Machine-learning estimates, not calculations

compound, method, remark, work of separation [J/m²]
NbAs2 (001) on top of KZnF3 (110), estimated r2SCAN+rVV10, this method failed a lab check: work of separation, 1.13
KSmS2 (0001) on top of Sb2Te2Se (0001), estimated r2SCAN+rVV10, -, 0.26
Al (111) in contact with O-terminated delafossite-type PtCoO2 (0001), estimated r2SCAN+rVV10, "this method has passed no lab check, and failed one on pairs that react", 4.56
Li (100) on top of TiO2 (110) [P42/mnm], estimated r2SCAN+rVV10, this method failed a lab check: work of separation, 2.16
RbDyS2 (10-14) on top of RbLuO2 (10-14), estimated r2SCAN+rVV10, -, 0.8
Cu (001) in contact with rock salt-type KBr (110), estimated r2SCAN+rVV10, this method failed a lab check: a work of adhesion's change between two substrates, 0.49
Mo (110) on top of YTaO4 (010), estimated r2SCAN+rVV10, this method failed a lab check: work of separation, 1.49
Fe (110) on top of Os (0001), estimated r2SCAN+rVV10, -, 5.81